Estimates from a network trained on simulations for possibly hypothetical materials (not simulated directly).

Formula; Method; Remark; CBO (barrier for electrons) [eV]
Ba₂In₂O₅/ML MoSe₂ interface; ML-r²SCAN with hybrid band edges; "a learned potential made the glass; this method failed a lab check"; 1.48